Estimates, from a fitted model

ML-estimated Young modulus [gigapascals]
NbTiCr = 140
I-43d Y4C3 = 94
R-3m Nb9.7Mn3.3 = 173
Hf3Al0.55Si1.45 = 220
V2MgC = 215
Tb2Sn3Ge5O19 = 148
Hf0.3Zr0.7N0.8 = 323
Mg2As1.46P0.54O7 = 143
Zr2.64Ni2Sn0.36 = 146
Zn4Si3O10 = 114
GaFe3O = 233
Hf0.33Zr0.67B2 = 527
PtAs = 97
SrCoGe = 68
Al5Li4Pt = 100
Ti0.87Ta0.13C = 476
Dy2Tl6Pd3 = 78
Sr3CeAsTe3O13 = 74
SrTl3 = 36.8
Ca3CoN3 = 111
Cu2Si4Mo = 232
Fe2MnRh0.84Al0.16 = 191
Fm-3m TiC0.9409B0.0291 = 462
Sc0.75Lu0.25 = 76
Ga0.61B0.0368Ni0.4232Co0.93 = 189
Hf7Nb3C7N3 = 464
Hf6V4C7N3 = 412
Hf0.9Co0.1 = 108
TiAlSb = 129
Ti0.69Zr0.31B2 = 554
CsCu4Ge2H7Se10 = 30.6
Fm-3m Pt0.8Cu0.2 = 200